Calculated results with some random noise added

diamond cubic Si (Fd-3m), extra, interstitial F atom beside As at a Si site by approximate HSE06 -> binding energy of the 0 complex 0.97 eV